Output of a DFT surrogate for real and hypothetical materials (not first-principles results).

ScAu/Ge(100) stack; ML-r²SCAN; interfacial energy γ: 0.16 J/m²
ScRh on AlGaAs2(110); ML-r²SCAN; interfacial energy γ: 0.52 J/m²